Machine-learning estimates, not calculations

Within estimated hybrid DFT (HSE06), a Fe-for-Ge substitution neighboring a P-for-O substitution (Fe_{Ge}–P_{O}) in alpha-quartz germanium oxide is found to have a binding energy (positive if they attract) (Fe_Ge(0) + P_O(+2) → Fe_Ge–P_O(+2)) of 2.69 eV.

Interstitial Li neighboring interstitial O (Li_{i}–O_{i}) in diamond-cubic germanium was studied in ML-estimated hybrid DFT (HSE06), where its binding energy (positive if they attract) (Li_i(+1) + O_i(0) → Li_i–O_i(+1)) equals 0.38 eV.

Within ML-estimated hybrid DFT (HSE06), Ca on In's site next to interstitial Ni in bixbyite In2O3 (Ia-3) is found to have a binding energy (positive if they attract) (Fermi level at mid-gap) of 1.25 eV.

A Si-for-La substitution neighboring interstitial Na (Si_{La}–Na_{i}) in A-type lanthanum(III) oxide was studied in estimated hybrid DFT (HSE06) (remark: shallow levels aren't counted), where its transition level above valence band (+2/0) equals 4.54 eV.